Co4RhIr in Immm, #71 by ML-DFT (r2SCAN) => daylight through a 10 nm film 14.4 %
RhLiHgGeSe4(1 0 2) surface in I-4, #82, from the bulk band edges by ML-hybrid DFT (HSE06) => electron affinity 4.52 eV